Estimates, from a fitted model

ML-estimated band gap [eV]:
Ce0.6Nd0.4ZnAsO, 1.02
Ba0.5Fe0.5SbCuSe3, 0.88
PbS4Te2, 1.38
BaScAgS3 (Cmcm), 2.23
Cs3Nb2PSe11, 1.49
GdSbYO4Cl, 2.92
CsAg7C4O6 (P21/c), 2.38
Ba0.98Sr0.02Se (Fm-3m), 3.52
Zn0.93Mn0.07Ga2S4, 3.45
CsPbBr0.46Cl2.54, 2.84
Cs3HoP2PdS8, 2.42
rubidium hexachlorohafnate (Rb2HfCl6), 5.25
Pr(InO2)3, 3.11
HgTeCl, 2.17
CuIn0.92Al0.08S2, 1.57
Ga0.9Co0.1N (P63mc), 2.95